Crystal, Space group, Case, Theory, Result
ZrPdAs, Pmmn, (102) surface, ML-r2SCAN, adsorption energy of C by r2SCAN 1.99 eV
MgP3, R-3m, (0001) facet, an ML model of the study of adsorption in HSE06 (starting from r2SCAN's structures), adsorption energy of CO by HSE06 -0.42 eV
Ti2Mn, I4/mmm, (116) facet, ML-RPBE, adsorption energy of N by RPBE -2.92 eV
Fe2MnSe4, C2/m, (20-1) facet, "ML-BEEF-vdW, on RPBE's structures", adsorption energy of O by BEEF-vdW 1.53 eV
Sn3Rh4MgBa2, P-4m2, (115) facet, ML-RPBE, adsorption energy of N by RPBE 0.21 eV
CaGeO3, P-1, (010) surface, ML-r2SCAN, adsorption energy of H by r2SCAN 1.01 eV
Zn3Pt, Pm-3m, (111) facet, ML-RPBE, adsorption energy of O by RPBE 0.60 eV
S11Sn8, P63/m, (10-10) facet, ML-r2SCAN, adsorption energy of S by r2SCAN 0.13 eV
Ni5Ba2As3, Ibam, (010) facet, an ML model of the study of adsorption in HSE06+D4 (starting from r2SCAN's structures), adsorption energy of OH by HSE06+D4 -1.15 eV
I2CoIrSe2, P21, (102) facet, ML-r2SCAN, adsorption energy of C by r2SCAN 3.45 eV
MoTiIn2C3N, I-4m2, (112) surface, an ML model of the study of adsorption in HSE06 (starting from r2SCAN's structures), adsorption energy of HCOO by HSE06 -1.96 eV
Au4Rh7Dy, P-1, (001) facet, an ML model of the study of adsorption in HSE06 (starting from r2SCAN's structures), adsorption energy of H by HSE06 -0.09 eV
Mn12Au7Na2, P-3, (0001) facet, an ML model of the study of adsorption in HSE06 (starting from r2SCAN's structures), adsorption energy of H by HSE06 -0.10 eV
LuHO, F-43m, (111) facet, an ML model of the study of adsorption in HSE06+D4 (starting from r2SCAN+rVV10's structures), adsorption energy of S by HSE06+D4 -0.50 eV
RuO2, Pa-3, (100) surface, ML-RPBE, adsorption energy of N by RPBE 1.47 eV
Sc3Ge5Pd5Pt2, P-31m, (10-12) surface, "ML-BEEF-vdW, on RPBE's structures", adsorption energy of CO by BEEF-vdW -0.98 eV
LiMg2AlS4, Pmn21, (100) surface, ML-RPBE, adsorption energy of OOH by RPBE 3.94 eV
Nb6C, P-1, (011) facet, ML-RPBE, adsorption energy of C by RPBE 0.44 eV
Zn4Al2Sr2Ge, P2/c, (111) facet, "ML-BEEF-vdW, on RPBE's structures", adsorption energy of H by BEEF-vdW -0.22 eV
Pt5SeGe, P4/mmm, (001) surface, ML-r2SCAN, adsorption energy of O by r2SCAN 1.58 eV
HgAg2GeSe3S, Cm, (010) facet, an ML model of the study of adsorption in HSE06 (starting from r2SCAN's structures), adsorption energy of CO by HSE06 -0.25 eV
PdIrHf4, P4/mcc, (110) facet, ML-RPBE, adsorption energy of OH by RPBE -2.17 eV
AlVTi2, Fm-3m, (110) facet, ML-r2SCAN, adsorption energy of H2O by r2SCAN -1.05 eV
Sr2MgCu2Zn, Ibam, (010) surface, an ML model of the study of adsorption in HSE06 (starting from r2SCAN's structures), adsorption energy of CO by HSE06 -0.92 eV
RuZrC, P-62m, (10-10) facet, an ML model of the study of adsorption in HSE06 (starting from r2SCAN's structures), adsorption energy of CO by HSE06 -2.41 eV
In3CoMg2, Cmmm, (010) facet, "ML-BEEF-vdW, on RPBE's structures", adsorption energy of H by BEEF-vdW 0.03 eV
Nb2Ge3Te8MoAu, I4/m, (001) facet, ML-RPBE, adsorption energy of H by RPBE 0.17 eV
Lu2C, P42/mnm, (110) surface, ML-r2SCAN, adsorption energy of H by r2SCAN -1.24 eV
OsSi, Pm-3m, (210) facet, ML-r2SCAN, adsorption energy of S by r2SCAN -1.45 eV
Mg4LaBa, F-43m, (111) facet, an ML model of the study of adsorption in HSE06+D4 (starting from r2SCAN's structures), adsorption energy of H by HSE06+D4 -0.82 eV
SnAu6Ga12, R-3, (0001) facet, an ML model of the study of adsorption in HSE06+D4 (starting from r2SCAN's structures), adsorption energy of H by HSE06+D4 0.10 eV
Ba2NiScAsO3, P4/nmm, (100) surface, an ML model of the study of adsorption in HSE06 (starting from r2SCAN's structures), adsorption energy of O by HSE06 0.00 eV